Estimates for ideal, clean interfaces

1. cubic zinc gallate (100) on a cubic sodium bromide (100) substrate: ML-estimated r2SCAN+rVV10 work of separation 0.8 J/m²
2. Fddd TiGe2(010) on P63/mmc Ru(10-10): ML-estimated r2SCAN+rVV10 work of separation 4.1 J/m²
3. perovskite Ti3AlC(100) on a cubic Ir3Ge7(110) substrate: ML-estimated r2SCAN+rVV10 work of separation 2.9 J/m²
4. Mo-terminated rhombohedral MoB2-structured molybdenum diboride (0001)/CuZn(110) interface: ML-estimated r2SCAN+rVV10 (remark: this method has passed no lab check, and failed one on pairs that react) work of separation 3.9 J/m²
5. P21/m TiS3(001) on Pnna GeAsSe(001): ML-estimated r2SCAN+rVV10 work of separation 0.3 J/m²
6. orthorhombic Ru2Si(100) on a hexagonal ruthenium(0001) substrate: ML-estimated r2SCAN+rVV10 work of separation 4.7 J/m²
7. rhombohedral arsenic(0001) on an orthorhombic KAs(010) substrate: ML-estimated r2SCAN+rVV10 (remark: this method failed a lab check: work of separation) work of separation 0.3 J/m²
8. C15 HfMo2(110) on a trigonal Sb2Te(0001) substrate: ML-estimated r2SCAN+rVV10 work of separation 2.6 J/m²
9. CsCl-type LiTl(110) on a wurtz-stannite AgCd2GaS4(100) substrate: ML-estimated r2SCAN+rVV10 (remark: this method failed a lab check: work of separation) work of separation 1 J/m²
10. tetragonal Sr2Nb5O9(001) on a fcc aluminum(110) substrate: ML-estimated r2SCAN+rVV10 work of separation 1.6 J/m²
11. N-terminated antiperovskite-structured Ti3AlN(001)/strontium(001) interface: ML-estimated r2SCAN+rVV10 (remark: this method has passed no lab check, and failed one on pairs that react) work of separation 1.1 J/m²
12. trigonal MgO2H2(0001) on a triclinic HZO(001) [baddeleyite (001)] substrate: ML-estimated r2SCAN+rVV10 work of separation 0.7 J/m²
13. rhombohedral La4Ti3O12(0001) on an orthorhombic platinum tetrafluoride (010) substrate: ML-estimated r2SCAN+rVV10 work of separation 1.4 J/m²
14. Pm-3m CuAu3(100) on Pnma SrZrO3(010): ML-estimated r2SCAN+rVV10 (remark: this method failed a lab check: work of separation) work of separation 1.4 J/m²
15. fluorite-structured thorium dioxide (110)/gold(111) interface: ML-estimated r2SCAN+rVV10 (remark: this method failed a lab check: a work of adhesion's change between two substrates) work of separation 0.9 J/m²
16. bcc molybdenum(110) on a hexagonal cadmium selenide (10-10) substrate: ML-estimated r2SCAN+rVV10 (remark: this method failed a lab check: work of separation) work of separation 1.9 J/m²